{"compound": "MgPt3(SeO4)6", "space_group": "R3", "system": "at 300 K", "method": "ML-r²SCAN", "monoisotopic lattice thermal conductivity [W/mK]": 1.52}
{"compound": "NbCoPt6", "space_group": "C2/m", "system": "(001) face", "method": "ML-r²SCAN", "workfunction [eV]": 5.09}
{"compound": "amorphous Nb43Al43Sb14 oxide", "method": "ML-r²SCAN+rVV10", "remark": "a learned potential made the glass", "density [g/cm³]": 4.29}
{"compound": "SrLaAgSe3", "space_group": "Cmcm", "system": "(130) face", "method": "ML-r²SCAN+rVV10", "surface formation energy [J/m^2]": 0.59}
{"compound": "CdZnTe2(001)/LaOs2 interface", "method": "ML-r²SCAN with HSE06 band edges", "remark": "this method failed a lab check", "ΦBn [eV]": 0.13}
{"compound": "W4CrCo6Si", "space_group": "Amm2", "system": "(001) face", "method": "ML-r²SCAN", "workfunction [eV]": 4.65}
{"compound": "crystalline Ti3NbN4 on amorphous Al2O3 with 4.5 O/nm² between them", "method": "ML-r²SCAN", "remark": "a learned potential made the glass", "work of adhesion Wad for rigid separation [J/m^2]": 3.82}
{"compound": "CaSe2Te4", "space_group": "R-3m", "method": "ML-r²SCAN+rVV10", "direction-averaged phonon thermal conductivity of the isotopically pure crystal at 300 K from the Boltzmann transport equation with r2SCAN [W/mK]": 1.52}
{"compound": "zinc telluride (001)/Hf3Rh5 interface", "method": "ML-r²SCAN", "interfacial energy per unit area (γ_int) [J/m^2]": 0.98}
{"compound": "TlAs3O8", "space_group": "C2/c", "method": "ML-HSE", "ε_inf": 3.29}
{"compound": "crystalline TiZrN2/amorphous alumina", "method": "ML-r²SCAN", "remark": "a learned potential made the glass", "work of adhesion Wad for rigid separation [J/m^2]": 1.57}
{"compound": "Zr3Ni6Ga2", "space_group": "Im-3m", "system": "(211) face", "method": "ML-r²SCAN", "surface formation energy [J/m^2]": 2.10}
{"compound": "RaGeUO6", "space_group": "P-6c2", "system": "U_{Ge}", "method": "ML-HSE", "remark": "further charges may be stable", "(1+/0) CTL above the VBM [eV]": 2.80}
{"compound": "Mg6IrSn11O36", "space_group": "Cm", "method": "ML-HSE", "predicted energy band gap [eV]": 1.78}
{"compound": "Sr2ThH8", "space_group": "Imm2", "method": "ML-r²SCAN", "predicted energy band gap [eV]": 2.57}
{"compound": "42ZnO-35GeO2-23WO3 glass (mol%)", "method": "ML-r²SCAN with HSE06's shift", "remark": "a learned potential made the glass; this method failed a lab check", "predicted optical gap E_opt from Tauc extrapolation [eV]": 4.23}